1. Ag1 Al1 I4 [I-4]: ML-r2SCAN+rVV10 and r2SCAN max. thickness-shear k² 2.8 %
2. N7 O3 S1 Tl1 Zn1 Zr6 [Pmc21]: ML-r²SCAN max. thickness-shear k² 2.3 %
3. C5H4SrN2O5 [P21]: ML-r2SCAN+rVV10 and r2SCAN max. thickness-shear k² 1.5 %
4. Bi2SO5 [Cc]: ML-r2SCAN+rVV10 and r2SCAN max. thickness-shear k² 25.5 %
5. H7 La2 P1 S5 V1 [P21]: ML-r2SCAN+U+rVV10 and HSE06 max. thickness-shear k² 1.1 %
6. Bi1 Mg2 Na1 O6 [R3]: ML-r²SCAN max. thickness-shear k² 1.9 %
7. Se1 Te1 W1 [P-6m2]: ML-r2SCAN+rVV10 and r2SCAN max. thickness-shear k² 0.1 %
8. Ag3NbTe2Se2 [Cmm2]: ML-r2SCAN+rVV10 and r2SCAN max. thickness-shear k² 2.0 %
9. Cu1 La1 Ni1 S3 [P212121]: ML-r²SCAN max. thickness-shear k² 0.5 %
10. C4 Mg3 O12 Ra1 [R32]: ML-r²SCAN max. thickness-shear k² 3.1 %
11. Ni1 Sb1 Y1 [F-43m]: ML-r²SCAN max. thickness-shear k² 1.3 %
12. Ge1 S4 Sn1 [P-42c]: ML-r2SCAN+rVV10 and r2SCAN max. thickness-shear k² 1.3 %
13. ZnZrF6 [Ama2]: ML-r²SCAN max. thickness-shear k² 1.4 %
14. Al2 Po4 Zn1 [I-4]: ML-r2SCAN+rVV10 and r2SCAN max. thickness-shear k² 0.4 %
15. Hf11VO24 [Pmm2]: ML-r2SCAN+U and HSE06 max. thickness-shear k² 22.9 %
16. Ga5 Hf1 La3 O14 [P321]: ML-r²SCAN max. thickness-shear k² 1.1 %
17. Be1 In2 Te4 [I-4]: ML-r2SCAN+rVV10 and r2SCAN max. thickness-shear k² 0.6 %
18. Na2 Ni1 O2 [Cmc21]: ML-r2SCAN+U max. thickness-shear k² 4.2 %
19. CuAlP2O6 [R3]: ML-r2SCAN+rVV10 and r2SCAN max. thickness-shear k² 1.1 %
20. Cu2 Li1 Nb1 S4 [P31]: ML-r2SCAN+rVV10 and r2SCAN max. thickness-shear k² 0.9 %
21. B1 Be2 F2 O3 Rb1 [R32]: ML-r²SCAN max. thickness-shear k² 0.0 %
22. Be3 Mg1 O4 [Pmn21]: ML-r²SCAN max. thickness-shear k² 8.1 %
23. TeSeO4 [Cc]: ML-r2SCAN+rVV10 and r2SCAN max. thickness-shear k² 37.9 %
24. Hg4 Ra3 S8 Se11 Ti3 [Cm]: ML-r2SCAN and HSE06 max. thickness-shear k² 3.0 %